* orthorhombic Nb$_2$C(011) covered by rock-salt LaBi(100): ML-r²SCAN+rVV10 (remark: this method failed a lab check) work of separation W$_{sep}$ 1.9 J m-2
* F-43m CdTe(110) on Fm-3m Rb2PbCl6(100): ML-r²SCAN+rVV10 with HSE06 band edges VBO (CdTe − Rb$_2$PbCl$_6$) 2.0 eV
* In$_2$Al$_3$Sb$_5$ (space group I$\bar{4}$m2): ML-HSE06 predicted band gap 1.4 eV
* La$_4$ZnGa$_2$NiSn (space group F$\bar{4}$3m): ML-r²SCAN bulk resistivity at room temperature 157 uOhm cm
* Be2AsBr (space group I-42d, No. 122): ML-r²SCAN+rVV10 hole effective mass 0.7 m0
* Sc$_4$Rh$_2$InNi (space group R$\bar{3}$m): ML-r²SCAN predicted band gap 0.0 eV
* BaZr$_2$F$_{10}$ (space group C2/c), point defect V$_\text{F}$: ML-HSE06 (remark: further charges may be stable) (0/−) defect level above the top of the valence band 8.0 eV
* Sr$_2$Zr$_7$O$_{16}$ (space group R$\bar{3}$), point defect V$_\text{Zr}^{×}$, zirconium chemical potential at its upper limit: ML-r²SCAN formation energy 15.0 eV
* Sm$_2$Cd$_5$Pt$_2$S$_4$O$_8$ (space group P2$_1$2$_1$2): ML-r²SCAN (remark: without LO-TO splitting) highest optical phonon frequency at Γ 670 cm^-1
* Sm$_3$Ga$_2$Sn$_3$ (space group Cmcm), (001) face: ML-r²SCAN surface formation energy 0.8 J m-2
* SrCo(SeO3)2 (space group C2/c): ML-r²SCAN and HSE06 total (electronic + ionic) dielectric constant 8
* fluorite ThO$_2$(111)/orthorhombic Bi$_2$GeO$_5$(100) interface: ML-r²SCAN+rVV10 with HSE06 band edges VBO (ThO$_2$ − Bi$_2$GeO$_5$) 0.1 eV